Machine-learning estimates, not calculations

At the surrogate r2SCAN+rVV10 level, a film of ThSe (100) [Fm-3m] on AlSb (100) [F-43m] (remark: this method failed a lab check: work of separation) shows a work of separation of 1.27 J/m². According to surrogate r2SCAN+rVV10, a film of Ta₂AlC (0001) [P6₃/mmc] on Tl (10-11) [P6₃/mmc] has a work of separation of 2.32 J/m². At the surrogate r2SCAN+rVV10 level, a film of Mo₃Si (100) [Pm-3n] on SiC₂N₄ (100) [Pn-3m] (remark: this method failed a lab check: work of separation) shows a work of separation of 1.99 J/m². According to surrogate r2SCAN+rVV10, Pm-3m CoAl(110) on Pm-3m YPd3(100) has a work of separation of 3.64 J/m². According to surrogate r2SCAN+rVV10, a film of InSb (110) [F-43m] on SrTe (100) [Fm-3m] has a work of separation of 0.25 J/m². According to surrogate r2SCAN+rVV10, Cmcm VB(010) on F-43m TaRuSb(100) (remark: this method failed a lab check: work of separation) has a work of separation of 3.53 J/m². According to surrogate r2SCAN+rVV10, a film of TaO₂ (100) [P4₂/mnm] on MoSi₂ (001) [I4/mmm] has a work of separation of 1.47 J/m². At the surrogate r2SCAN+rVV10 level, a film of ScSi (001) [Cmcm] on Sm₂O₂S (0001) [P-3m1] (remark: this method failed a lab check: work of separation) shows a work of separation of 1.29 J/m². According to surrogate r2SCAN+rVV10, a film of Ba (110) on HfGeO₄ (001) (remark: this method failed a lab check: a work of adhesion's change between two substrates) has a work of separation of 2.53 J/m². According to surrogate r2SCAN+rVV10, a film of NbIr (100) [P4/mmm] on CsS (011) [Immm] (remark: this method failed a lab check: work of separation) has a work of separation of 1.63 J/m². According to surrogate r2SCAN+rVV10, Fm-3m MgO(100) on P42/mnm GeO2(100) has a work of separation of 0.84 J/m². At the surrogate r2SCAN+rVV10 level, a film of YB₄ (001) [P4/mbm] on HfRu (100) [Pm-3m] shows a work of separation of 5.75 J/m². At the surrogate r2SCAN+rVV10 level, a film of Pt₂B (0001) [P6₃/mmc] on HfMo₂ (110) [Fd-3m] shows a work of separation of 4.85 J/m². According to surrogate r2SCAN+rVV10, Fd-3m LaNi2(110) on Fm-3m KF(100) (remark: this method failed a lab check: work of separation) has a work of separation of 0.52 J/m². According to surrogate r2SCAN+rVV10, a film of VIr₃ (111) [Pm-3m] on ScGe (001) [Cmcm] has a work of separation of 3.44 J/m². According to surrogate r2SCAN+rVV10, a film of Be (0001) [P6₃/mmc] on BaHCl (001) [P4/nmm] (remark: this method failed a lab check: work of separation) has a work of separation of 0.42 J/m². At the surrogate r2SCAN+rVV10 level, a film of AlB₂ (0001) [P6/mmm] on Ba₂TiO₄ (010) [P2₁/c] (remark: this method failed a lab check: work of separation) shows a work of separation of 0.93 J/m². According to surrogate r2SCAN+rVV10, a film of ZrN (100) [Fm-3m] on TlF₃ (010) [Pnma] (remark: this method failed a lab check: work of separation) has a work of separation of 5.77 J/m². According to surrogate r2SCAN+rVV10, a film of MoP (10-10) [P-6m2] on CdSe (11-20) [P6₃mc] (remark: this method failed a lab check: work of separation) has a work of separation of 0.75 J/m². At the surrogate r2SCAN+rVV10 level, a film of PdCoO₂ (0001) [R-3m] on Ag₃Sn (001) [Pmmn] shows a work of separation of 3.31 J/m². According to surrogate r2SCAN+rVV10, a film of Nb (100) [Im-3m] on MgAg (111) [Pm-3m] has a work of separation of 2.89 J/m². At the surrogate r2SCAN+rVV10 level, a film of CuAl (001) [C2/m] on RuSe₂ (100) [Pa-3] (remark: this method failed a lab check: work of separation) shows a work of separation of 1.61 J/m². At the surrogate r2SCAN+rVV10 level, a film of Be (0001) [P6₃/mmc] on ZnGa₂O₄ (100) [Fd-3m] (remark: this method failed a lab check: work of separation) shows a work of separation of 2.68 J/m². According to surrogate r2SCAN+rVV10, a film of AuZn (111) [Pm-3m] on CdSe (0001)A [P6₃mc] (remark: this method failed a lab check: work of separation) has a work of separation of 1.09 J/m².